Estimated by a model fitted to DFT

- MgAu(100) on top of Nb₃Ge(100): surrogate r2SCAN+rVV10 work of separation (WoS) 3.04 J m-2
- Ti₃Ge(110) on top of TbZn(100): surrogate r2SCAN+rVV10 work of separation (WoS) 3.16 J m-2
- Co(0001) bonded to Nb₂C(011̄1) (anti-CdI2 type): surrogate r2SCAN+rVV10 (remark: this method has passed no lab check, and failed one on pairs that react) interfacial cleavage energy 3.96 J m-2
- Rb₂S(111) on top of Ta₂O₅(100): surrogate r2SCAN+rVV10 work of separation (WoS) 0.35 J m-2
- FeNi₃(110) on top of B(011̄2): surrogate r2SCAN+rVV10 (remark: this method failed a lab check: work of separation) work of separation (WoS) 4.41 J m-2
- TiIr₃(100) on top of Pt₃Si(101̄): surrogate r2SCAN+rVV10 work of separation (WoS) 4.49 J m-2
- TiN(001) bonded to WO₃(001) (monoclinic tungsten trioxide type): surrogate r2SCAN+rVV10 (remark: this method failed a lab check: a work of adhesion's change between two substrates) interfacial cleavage energy 1.29 J m-2
- YIr₂(111) on top of TaAs(001): surrogate r2SCAN+rVV10 work of separation (WoS) 3.7 J m-2
- Immm V3B4(001) on Pm-3n Mo3Si(100): surrogate r2SCAN+rVV10 work of separation (WoS) 4.75 J m-2
- cubic La(111) on top of RbNdS₂(101̄1): surrogate r2SCAN+rVV10 (remark: this method failed a lab check: work of separation) work of separation (WoS) 0.8 J m-2
- hexagonal GaN(101̄0) on top of InSe(0001) [P6₃/mmc]: surrogate r2SCAN+rVV10 work of separation (WoS) 0.35 J m-2
- YCo₅(0001) on top of TiTe₂(0001): surrogate r2SCAN+rVV10 work of separation (WoS) 1.7 J m-2